Surrogate-model predictions

[ML-predicted r2SCAN+rVV10] Fm-3m Al(110) on Cmcm HfSi2(021): work of separation = 2.04 J/m²
[ML-predicted r2SCAN+rVV10] Fe4N (110)/AlP (110) interface (remark: this method failed a lab check: work of separation): work of separation = 2.45 J/m²
[ML-predicted r2SCAN+rVV10] VN (100)/YGe3 (001) interface: work of separation = 1.45 J/m²
[ML-predicted r2SCAN+rVV10] Pr2O2S (01-11)/LiC (101) interface: work of separation = 0.93 J/m²
[ML-predicted r2SCAN+rVV10] Pm-3m Pd3Sn(111) on Pm-3m TmTl(100): work of separation = 3.22 J/m²
[ML-predicted r2SCAN+rVV10] CoGe (110)/RuSb2 (010) interface (remark: this method failed a lab check: work of separation): work of separation = 2.51 J/m²
[ML-predicted r2SCAN+rVV10] I4/m Hf5Te4(110) on P42/mnm TaO2(100): work of separation = 0.91 J/m²
[ML-predicted r2SCAN+rVV10] Bi (0001) coating on TiAl-terminated antiperovskite-structured Ti3AlN (001) (remark: this method has passed no lab check, and failed one on pairs that react): work of separation = 1.13 J/m²
[ML-predicted r2SCAN+rVV10] Ta2AlC (0001)/Sr2Si (100) interface (remark: this method failed a lab check: work of separation): work of separation = 1.39 J/m²
[ML-predicted r2SCAN+rVV10] GeSe (001)/SiGe (110) interface: work of separation = 1.27 J/m²
[ML-predicted r2SCAN+rVV10] Cmcm CaTi2O4(010) on P63/mmc TiSe(10-10): work of separation = 1.33 J/m²
[ML-predicted r2SCAN+rVV10] AlB2 (10-12)/BaB2O4 (11-20) interface (remark: this method failed a lab check: work of separation): work of separation = 1 J/m²